Learned estimates of DFT results for real and hypothetical materials (not calculations):

1. Rh₃SiAl₄ (P4/mmm): ML-r²SCAN E_form -0.84 eV atom⁻¹
2. Sr2Ni2Rh (Pnnm): ML-r²SCAN E_form -0.09 eV atom⁻¹
3. K₃RbZrRuO₇ (P2₁/m): ML-r²SCAN E_form -1.98 eV atom⁻¹
4. Sr₃Pd₂O₃ (P6₃22): ML-r²SCAN E_form -1.92 eV atom⁻¹
5. Ge₃S₅ (C222₁): ML-r²SCAN+rVV10 E_form -0.32 eV atom⁻¹
6. PuAlSnI₃Cl₇ (P1): ML-r²SCAN+rVV10 E_form -1.47 eV atom⁻¹
7. ReTeSCl₄ (C2/m): ML-HSE06+D3 E_form -0.69 eV atom⁻¹
8. Zr2Sc2Si3Ge3Pd2 (C2): ML-r²SCAN E_form -0.76 eV atom⁻¹
9. Mg₁₅AlGa₁₀HgP₈N₃₅ (Cc): ML-r²SCAN E_form -0.89 eV atom⁻¹
10. ScWAs₃ (I4/mmm): ML-r²SCAN+rVV10 E_form -0.43 eV atom⁻¹
11. MgCrO₄ (Cmcm): ML-r²SCAN+rVV10 E_form -2.28 eV atom⁻¹
12. Rb₂Na₂RuO₄ (C2/m): ML-r²SCAN E_form -1.43 eV atom⁻¹
13. Bi(TeO₃)Cl (Pnma): ML-r²SCAN E_form -1.22 eV atom⁻¹
14. Zr₂CoGe (P2₁/m): ML-r²SCAN E_form -0.57 eV atom⁻¹
15. ordered Sc₃.₅Al₁.₅N (Cmmm): ML-r²SCAN E_form -1.00 eV atom⁻¹
16. Sr(O₂)(SO₄)·4H₂O (C2/c): ML-r²SCAN+U+rVV10 E_form -1.54 eV atom⁻¹